Learned estimates of DFT results

| crystal | symmetry | method | ω_p [eV] |
|---|---|---|---|
| Mg3Pd7As2 | Cmmm | ML-r²SCAN | 3.92 |
| TaWMn4 | P-3m1 | ML-r²SCAN | 1.56 |
| La₇MnZn₇Cr₃Cu₇ | I4/mmm | ML-r²SCAN | 2.54 |
| YScCo₄Al₄ | P4/mmm | ML-r²SCAN | 3.10 |
| InAu₃Ge₂ | Cmcm | ML-r²SCAN | 5.42 |
| Ta₂RhAu | Pmmm | ML-r²SCAN | 6.08 |
| CaScMg₂ | P4/mmm | ML-r²SCAN | 3.88 |
| Nb₄FeBi₃ | I4/mcm | ML-r²SCAN | 2.15 |
| Sc₅Sn₃ | P6₃/mcm | ML-r²SCAN+rVV10 | 1.70 |
| YFe₂RuB₂ | P4 | ML-r²SCAN | 2.37 |
| Y₃Ta₂O₆ | I4/mmm | ML-r²SCAN | 3.06 |
| LaZr₂F₂Al₇ | Cmc2₁ | ML-r²SCAN | 2.60 |
| Cr4AlB5 | Cmcm | ML-r²SCAN | 2.21 |
| Sr2Mn2Cu8As2O5 | I-4m2 | ML-r²SCAN | 2.03 |
| V₂RhSi₂ | C2/m | ML-r²SCAN | 1.76 |
| Sc₃Co₂Pt | P4/mmm | ML-r²SCAN | 4.49 |